Estimated by a model fitted to DFT

compound	symmetry	case	method	result
C	Fd-3m	complex formed by sulfur at a substitutional site and a vanadium interstitial defect	estimated HSE06	binding energy (positive if they attract) (S_C(0) + vanadium_i(-1) → S_C–vanadium_i(-1)) 3.48 eV
3C-SiC	-	Be on Si's site next to Bi on Si's site	ML-HSE06	binding energy (positive if they attract) (between neutral defects) 2.48 eV